These calculated values have been blurred a little, so none is exact.

Checked the approximate r²SCAN interfacial segregation energy relative to bulk In$_{0.5}$Al$_{0.5}$P for substitutional Sc on the Al, Ga or In site at the In$_{0.5}$Al$_{0.5}$P/In$_{0.5}$Ga$_{0.5}$P(001) heterointerface (0.78×10¹⁴ per cm²) and got about 0.0 eV.
Checked the approximate r²SCAN interfacial segregation energy relative to bulk Si$_{0.5}$Ge$_{0.5}$ for substitutional Te on Ge or Si sites at the Si$_{0.5}$Ge$_{0.5}$/Ge(001) interface (0.78×10¹⁴ per cm²) (remark: the alloy is an ordered stand-in) and got about 0.17 eV.
In approximate r²SCAN, the interfacial segregation energy (Si bulk reference) associated with In substituting for Ge or Si at the Si$_{0.5}$Ge$_{0.5}$/Si(001) heterointerface (1.69×10¹⁴ per cm²) (remark: the alloy is an ordered stand-in) is about -0.2 eV.
In this work, the interfacial segregation energy relative to bulk Si$_{0.5}$Ge$_{0.5}$ for Cl_i at the Si$_{0.5}$Ge$_{0.5}$/Ge(001) heterointerface (0.78×10¹⁴ per cm²) (remark: the alloy is an ordered stand-in) at the approximate r²SCAN level is 0.08 eV.
In approximate r²SCAN, the interfacial segregation energy (Si bulk reference) associated with Ge on (001) Si with Te substitution for either Ge or Si at the interface (1.69×10¹⁴ per cm²) is -0.05 eV.
Approximate r²SCAN interfacial segregation energy (Ge bulk reference) for substitutional Se on Ge or Si sites at the Si$_{0.5}$Ge$_{0.5}$/Ge(001) interface (0.78×10¹⁴ per cm²) (remark: the alloy is an ordered stand-in): about -0.12 eV.
For substitutional Mg on the Al, Ga or In site at the In$_{0.5}$Al$_{0.5}$As/In$_{0.5}$Ga$_{0.5}$As(001) heterointerface (1.44×10¹⁴ per cm²), we find the approximate r²SCAN interfacial segregation energy relative to bulk In$_{0.5}$Ga$_{0.5}$As to be 0.0 eV.
If approximate HSE06 is used for As incorporated on the N sublattice at the AlN-on-GaN(0001) interface (2.85×10¹⁴ per cm²), the resulting interfacial segregation energy relative to bulk GaN is 0.04 eV.
